Properties predicted by machine learning (not calculations)

With ML-DFT (r2SCAN), we obtain for In2CrO6 in C2/c an elastic stiffness C13 of 74 GPa.

With ML-DFT (r2SCAN), we obtain for ScPd5Cu2 in I4/mmm an elastic stiffness C13 of 148 GPa.

With ML-DFT (r2SCAN), we obtain for Sr5Y5Ho8Al4Zn4 in R-3m an elastic stiffness C13 of 20 GPa.

With ML-DFT (r2SCAN), we obtain for Cs4K6S15 in Iba2 an elastic stiffness C13 of 10 GPa.

Calculations on HgGeS2 in R3m with ML-r2SCAN+rVV10 and r2SCAN yield an elastic stiffness C13 of 12 GPa.

With ML-DFT (r2SCAN), we obtain for La4Zr3O12 in P-1 an elastic stiffness C13 of 104 GPa.

With ML-DFT (r2SCAN), we obtain for MgCdGe2N4 in I-4 an elastic stiffness C13 of 132 GPa.

Calculations on K7Si2Sb5Se14 in R3 with ML-DFT (r2SCAN) yield an elastic stiffness C13 of 10 GPa.

With ML-DFT (r2SCAN), we obtain for Y9Si2As6P4Pd12 in R-3 an elastic stiffness C13 of 81 GPa.

With ML-DFT (r2SCAN), we obtain for Ti3NbN in C2/m an elastic stiffness C13 of 114 GPa.

Calculations on Co3Al4 in R-3m with ML-DFT (r2SCAN) yield an elastic stiffness C13 of 73 GPa.

Calculations on YLa4S5 in I4/m with ML-r2SCAN+rVV10 yield an elastic stiffness C13 of 38 GPa.

Calculations on ScHfNi2Al4 in Amm2 with ML-DFT (r2SCAN) yield an elastic stiffness C13 of 68 GPa.

Calculations on GeCu4Si in C2/m with ML-DFT (r2SCAN) yield an elastic stiffness C13 of 100 GPa.

Calculations on Nd9Sc3In8Ir4 in P2/m with ML-DFT (r2SCAN) yield an elastic stiffness C13 of 49 GPa.

With ML-DFT (r2SCAN), we obtain for CuIr2Al4 in R-3m an elastic stiffness C13 of 112 GPa.

With ML-DFT (r2SCAN), we obtain for 7M-Ca2Ta2O7 an elastic stiffness C13 of 78 GPa.

With ML-DFT (r2SCAN), we obtain for Sc7Ir2Se2 in P63/mcm an elastic stiffness C13 of 60 GPa.

With ML-DFT (r2SCAN), we obtain for Au8Al in I4/mmm an elastic stiffness C13 of 145 GPa.

Calculations on Nb2PdY in Pmma with ML-DFT (r2SCAN) yield an elastic stiffness C13 of 92 GPa.

With ML-r2SCAN+rVV10, we obtain for Li2GeI4 in R-3m an elastic stiffness C13 of 9 GPa.

Calculations on ScTiGa6B7 in P6/mmm with ML-DFT (r2SCAN) yield an elastic stiffness C13 of 41 GPa.

With ML-DFT (r2SCAN), we obtain for SrZr(PO4)2 in C2/m an elastic stiffness C13 of 32 GPa.

With ML-DFT (r2SCAN), we obtain for V2MgZn5 in Amm2 an elastic stiffness C13 of 55 GPa.